{"compound": "YScZn2Si2", "space_group": "P63/mmc", "method": "ML-r2SCAN", "E-modulus [GPa]": 163}
{"compound": "Sr6ZnZr(BO3)6", "space_group": "R-3", "method": "ML-r2SCAN", "E-modulus [GPa]": 114}
{"compound": "Sc₃InO₆", "space_group": "R3̄, No. 148", "system": "point defect Mg_{In}", "method": "ML-r²SCAN with HSE06 band edges", "remark": "further charges may be stable", "E_CBM - E(-1/0) [eV]": 4.81}
{"compound": "La₃ZnAlS₇", "space_group": "P1̄, No. 2", "method": "ML-r²SCAN+rVV10 shifted to the HSE06 gap", "589 nm absorption coefficient due to k-conserving transitions [per μm]": 0.0}
{"compound": "NiF₂", "space_group": "P4₂/mnm, No. 136", "system": "evaluated at temperature T = 300 K", "method": "ML-r2SCAN", "off-diagonal contribution to lattice thermal conductivity in percent": 2.2}
{"compound": "Ge₂₀Se₆₉Te₁₁ glass", "method": "ML-r²SCAN+rVV10", "remark": "a learned potential made the glass", "average coordination number": 2.4}
{"compound": "K₂MgFe₂Bi₂O₉", "space_group": "P4₂/n, No. 86", "method": "ML-r²SCAN+U", "K/μ": 2.17}
{"compound": "film of fcc Au(111) on cubic Rb₂O(111)", "method": "ML-r²SCAN+rVV10", "shortest distance across the interface [Å]": 3.38}